# Properties predicted by machine learning for possibly hypothetical materials

compound; space group; functional; result
film of Ni₃P(101) [I4̄] on Cu(111) [Fm3̄m], fit 2; -; ML-r2SCAN+rVV10; work function of Ni₃P minus that of Cu -0.03 eV
tetragonal CaCuMg; I4/mmm; ML-r2SCAN meta-GGA; imaginary part of the interband dielectric function at 5 eV 2.82